At the ML-r2SCAN+U level, Li2NbMo2O10 in P3 shows a predicted band-gap energy of 1.88 eV.

At the ML-r²SCAN level, Rh3IrSnTi in P4mm shows a predicted band-gap energy of 0.00 eV.

According to ML-r²SCAN, Remeika phase Sn13Co4La3 has a predicted band-gap energy of 0.00 eV.

According to ML-r²SCAN, Rh8Pt4Pd4Ga2La9 in P6_3mc has a predicted band-gap energy of 0.00 eV.

At the ML-r²SCAN level, MgTb2Se4 in Fd-3m (remark: 4f levels left out) shows a predicted band-gap energy of 1.70 eV.

According to ML-r²SCAN, TaTi3N4 in I4/mmm has a predicted band-gap energy of 0.00 eV.

According to ML-optB86b-vdW, Rb2Se3 in P21/c has a predicted band-gap energy of 0.85 eV.

At the ML-r²SCAN level, MnPt2 in I41/amd shows a predicted band-gap energy of 0.00 eV.